Predictions of a model fitted to DFT (not simulated directly)

According to ML-HSE06, the point defect Li_i in chromium oxide CrO3 in No. 14 (remark: further charges may be stable) has a transition level above valence band (+1/0) of 2.44 eV.
At the ML-r2SCAN with HSE06 band edges level, the point defect Ti_Y in YZnAsO in No. 129 (remark: further charges may be stable) shows a transition level above valence band (+1/0) of 0.64 eV.
At the ML-HSE06 level, the point defect v_As in NiSi4B28As30 in No. 8 (remark: further charges may be stable) shows a transition level above valence band (+1/0) of 0.33 eV.
According to ML-HSE06, the point defect Sb_Ge in Mg2GeSe4 in No. 62 (remark: further charges may be stable) has a transition level above valence band (+1/0) of 1.54 eV.
According to ML-DD-RSH-CAM, the point defect v_Ru in cesium ruthenium fluoride Cs2RuF8 in No. 12 (remark: further charges may be stable) has a transition level above valence band (+1/0) of 2.83 eV.
According to ML-r2SCAN with HSE06 band edges, the point defect F_O in strontium neodymium oxide Sr2Nd2O5 in No. 12 (remark: further charges may be stable; 4f levels left out) has a transition level above valence band (+1/0) of 4.67 eV.
According to ML-HSE06, the point defect Sn_Al in radium aluminum oxide RaAl2O4 in No. 14 (remark: further charges may be stable) has a transition level above valence band (+1/0) of 4.25 eV.
At the ML-HSE06 level, the point defect v_S in Dy3ScS3O3 in No. 206 (remark: further charges may be stable; 4f levels left out) shows a transition level above valence band (+1/0) of 2.77 eV.
At the ML-r2SCAN with HSE06 band edges level, the point defect Zn_Ba in barium zinc molybdenum oxide Ba2ZnMoO6 in No. 225 (remark: further charges may be stable) shows a transition level above valence band (+1/0) of 0.93 eV.
According to ML-r2SCAN+rVV10 with HSE06 band edges, Sm on Ag's site in Ag2CdSnS4 in Pmn21 (remark: further charges may be stable; 4f levels left out) has a transition level above valence band (+1/0) of 1.25 eV.
At the ML-HSE06 level, the point defect Y_Rb in RbNaAsH in No. 156 (remark: further charges may be stable) shows a transition level above valence band (+1/0) of 1.63 eV.
At the ML-HSE06 level, S on C's site in Be2C in Fm-3m (remark: further charges may be stable) shows a transition level above valence band (+1/0) of 1.91 eV.
At the ML-HSE06 level, the point defect Sr_Cs in CsNa2BO3 in No. 59 (remark: further charges may be stable) shows a transition level above valence band (+1/0) of 4.58 eV.
According to ML-r2SCAN with HSE06 band edges, the point defect Te_i in mercury beryllium telluride HgBeTe2 in No. 33 (remark: further charges may be stable) has a transition level above valence band (+1/0) of 0.34 eV.
At the ML-r2SCAN with HSE06 band edges level, the point defect H_i in Sr2CuO2Br in No. 166 (remark: further charges may be stable) shows a transition level above valence band (+1/0) of 2.23 eV.
At the ML-HSE06 level, the point defect F_S in mercury zinc sulfide HgZn2S3 in No. 9 (remark: further charges may be stable) shows a transition level above valence band (+1/0) of 1.90 eV.